Estimates for ideal, clean interfaces

1. Fm-3m Pb(111) on P63/mmc K3Bi(0001): surrogate r2SCAN+rVV10 (remark: this method failed a lab check: work of separation) work of separation W_sep 0.5 J/m²
2. orthorhombic Bi2S3(100)/cubic ScNiBi(110): surrogate r2SCAN+rVV10 work of separation W_sep 1.2 J/m²
3. Ta-ended ε-TaN-structured TaN(0001)/CuPd(110) interface: surrogate r2SCAN+rVV10 (remark: this method has passed no lab check, and failed one on pairs that react) work of separation W_sep 5.2 J/m²
4. tetragonal NbP(103)/hexagonal La(0001): surrogate r2SCAN+rVV10 work of separation W_sep 2.9 J/m²
5. cubic CoSi(100)/orthorhombic Ba2In2O5(100): surrogate r2SCAN+rVV10 (remark: this method failed a lab check: work of separation) work of separation W_sep 2.4 J/m²
6. Ccce AuSn4(110) on Fm-3m Tl2PtCl6(110): surrogate r2SCAN+rVV10 (remark: this method failed a lab check: work of separation) work of separation W_sep 0.5 J/m²
7. P3121 AlPO4(10-10) on I4122 CdAs2(110): surrogate r2SCAN+rVV10 work of separation W_sep 0.6 J/m²
8. Pmc21 AlInN2(100) [wurtzite (11-20)] on R-3c LaAlO3(10-14): surrogate r2SCAN+rVV10 work of separation W_sep 2.3 J/m²
9. Pm-3m ZrIr3(100) on Fm-3m TaC(100): surrogate r2SCAN+rVV10 work of separation W_sep 4 J/m²
10. trigonal SiTe2(01-11)/rhombohedral Sb(0001): surrogate r2SCAN+rVV10 work of separation W_sep 0.2 J/m²
11. cubic BaF2(110)/cubic antiperovskite K3OI(110): surrogate r2SCAN+rVV10 work of separation W_sep 0.5 J/m²
12. cubic CoSi2(110)/cubic Cu3NbS4(110): surrogate r2SCAN+rVV10 (remark: this method failed a lab check: work of separation) work of separation W_sep 1.2 J/m²
13. cubic TaIr3(111)/monoclinic Pd5B2(100): surrogate r2SCAN+rVV10 work of separation W_sep 4.3 J/m²
14. orthorhombic YGe3(010)/anti-ThCr2Si2-type Gd2BiO2(103): surrogate r2SCAN+rVV10 work of separation W_sep 1.7 J/m²
15. tetragonal CdSnP2(100)/tetragonal AgLaOS(001): surrogate r2SCAN+rVV10 work of separation W_sep 1 J/m²
16. tetragonal Nb4O5(201)/orthorhombic CuTe(001): surrogate r2SCAN+rVV10 work of separation W_sep 0.9 J/m²
17. tetragonal FePt(101)/rhombohedral RbDyO2(0001): surrogate r2SCAN+rVV10 (remark: this method failed a lab check: work of separation) work of separation W_sep 0.4 J/m²
18. orthorhombic LaRh(001)/L12 VRh3(100): surrogate r2SCAN+rVV10 work of separation W_sep 3.3 J/m²
19. cubic CoSi(100)/B1 MgO(100): surrogate r2SCAN+rVV10 (remark: this method failed a lab check: work of separation) work of separation W_sep 1.3 J/m²
20. cubic NdSe(100)/hexagonal NbAu2(11-20): surrogate r2SCAN+rVV10 work of separation W_sep 2.1 J/m²
21. cubic V3Ge(100)/cubic SiC2N4(100): surrogate r2SCAN+rVV10 (remark: this method failed a lab check: work of separation) work of separation W_sep 2.4 J/m²
22. Mo5Si3(101)/TiAl(101) interface: surrogate r2SCAN+rVV10 (remark: this method has passed no lab check, and failed one on pairs that react) work of separation W_sep 4 J/m²
23. Pnma ZrGe(001) on P-3m1 La2O3(01-11): surrogate r2SCAN+rVV10 (remark: this method failed a lab check: work of separation) work of separation W_sep 1.7 J/m²
24. I4/mcm CoSn2(101) on Cmmm Ta5B6(010): surrogate r2SCAN+rVV10 work of separation W_sep 3.2 J/m²
25. tetragonal MgF2(100)/NaCl-type NaI(100): surrogate r2SCAN+rVV10 work of separation W_sep 0.5 J/m²
26. body-centered cubic W(100)/MAX-phase Ti2GaN(0001): surrogate r2SCAN+rVV10 work of separation W_sep 5.1 J/m²
27. NaCl-type KI(110)/orthorhombic LaYO3(001): surrogate r2SCAN+rVV10 work of separation W_sep 0.5 J/m²
28. hexagonal Cd(0001)/orthorhombic Mg2SiO4(100): surrogate r2SCAN+rVV10 (remark: this method failed a lab check: work of separation) work of separation W_sep 0.6 J/m²
29. P63/mmc Cr2AlC(0001) on P4/mmm CoPt(001): surrogate r2SCAN+rVV10 work of separation W_sep 5.7 J/m²
30. α-Co2Si(100)/WC-type ZrTe(11-20): surrogate r2SCAN+rVV10 work of separation W_sep 3.5 J/m²
31. monoclinic Sr2Ru3O10(100)/hexagonal MoSe2(0001): surrogate r2SCAN+rVV10 (remark: this method failed a lab check: work of separation) work of separation W_sep 0.4 J/m²
32. hexagonal close-packed Os(0001)/chalcopyrite CaGeN2(001): surrogate r2SCAN+rVV10 (remark: this method failed a lab check: work of separation) work of separation W_sep 2.9 J/m²